Estimates for ideal, clean interfaces

compound	method	remark	result
P63/mmc PtSn(10-11) on Fm-3m Pt(100)	ML-estimated r2SCAN+rVV10	-	work per unit area to separate the interface into two free surfaces 3.5 J/m2
cubic TmAu (100) with a cubic HfB₁₂ (100) overlayer	ML-estimated r2SCAN+rVV10	-	work per unit area to separate the interface into two free surfaces 4.05 J/m2
CuAu(101) on Ga-ended Ti2GaC(0001) (211 MAX structure)	ML-estimated r2SCAN+rVV10	this method has passed no lab check, and failed one on pairs that react	reversible work per unit area to separate the interface into two free surfaces 2.65 J/m2
Mo₅Si₃ (101)/Pb (111) interface	ML-estimated r2SCAN+rVV10	this method has passed no lab check, and failed one on pairs that react	reversible work per unit area to separate the interface into two free surfaces 1.9 J/m2
cubic ScAl₃ (100) with a CuAu-type NbIr (101) overlayer	ML-estimated r2SCAN+rVV10	-	work per unit area to separate the interface into two free surfaces 3.98 J/m2
FeB-type ZrGe (110) with a cubic SrMg (100) overlayer	ML-estimated r2SCAN+rVV10	-	work per unit area to separate the interface into two free surfaces 1.91 J/m2
orthorhombic RuSb₂ (010) with a tetragonal MgH₂ (110) overlayer	ML-estimated r2SCAN+rVV10	-	work per unit area to separate the interface into two free surfaces 0.66 J/m2
cubic Si (111) with a body-centered cubic Mo (110) overlayer	ML-estimated r2SCAN+rVV10	this method failed a lab check: work of separation	work per unit area to separate the interface into two free surfaces 3.82 J/m2
B3 AlSb (110) with a monoclinic Sr₂B₂O₅ (001) overlayer	ML-estimated r2SCAN+rVV10	-	work per unit area to separate the interface into two free surfaces 0.68 J/m2
cubic GaP (111)B with a tetragonal Bi₂O₂Se (101) overlayer	ML-estimated r2SCAN+rVV10	-	work per unit area to separate the interface into two free surfaces 1.2 J/m2
Pu2C3-type Y₂C₃ (100) with a tetragonal V₃B₂ (100) overlayer	ML-estimated r2SCAN+rVV10	-	work per unit area to separate the interface into two free surfaces 4.12 J/m2
orthorhombic LaBO₃ (100) with a hexagonal Hf (101̄0) overlayer	ML-estimated r2SCAN+rVV10	this method failed a lab check: work of separation	work per unit area to separate the interface into two free surfaces 1.8 J/m2
P63/mmc VP(10-10) on I4/mmm SrGa4(112)	ML-estimated r2SCAN+rVV10	-	work per unit area to separate the interface into two free surfaces 1.64 J/m2
trigonal Er₂O₂Se (0001) with a TaN (112̄0) (P6̄m2) overlayer	ML-estimated r2SCAN+rVV10	this method failed a lab check: work of separation	work per unit area to separate the interface into two free surfaces 2.3 J/m2
tetragonal CaMoO₄ (112) with a SiO₂ (110) (I4̄2d) overlayer	ML-estimated r2SCAN+rVV10	-	work per unit area to separate the interface into two free surfaces 1.71 J/m2
L12 ScRh₃ (100) with a hexagonal Ru (101̄0) overlayer	ML-estimated r2SCAN+rVV10	-	work per unit area to separate the interface into two free surfaces 5.37 J/m2